ML-DFT-r2SCAN predicts that amorphous aluminum germanium oxide (Al0.63Ge0.37O1.685) (remark: a learned potential made the glass) has a static dielectric constant of 8.7.
ML-r²SCAN+rVV10 gives a SrTiO3(100)/PtCoO2(0001) stack (remark: this method failed a lab check) a work of separation of 3.41 J/m².